Estimated by a model fitted to DFT

Formula  Space group  System  Method  Result
4H-SiC  P63mc  Ge on C's site next to vanadium (V, which isn't a vacancy) on Si's site  surrogate HSE06  binding energy (positive if they attract) (Fermi level at the valence band's top) 0.58 eV
theta-Al2O3  -  selenium substituting for oxygen neighboring a vanadium interstitial defect  ML-DFT-HSE06  pairing energy (> 0 is attractive) for (Se(O)-vanadium(i)) (q = 0) formed from Se(O) (q = 0) + vanadium(i) (q = 0) 0.44 eV
monoclinic HfO2  P21/c  nearest-neighbour pair of La on the Hf sublattice and Cu on the Hf sublattice  ML-estimated HSE06  binding energy (positive if they attract) (Cu_Hf(0) + La_Hf(0) → Cu_Hf–La_Hf(0)) 1.47 eV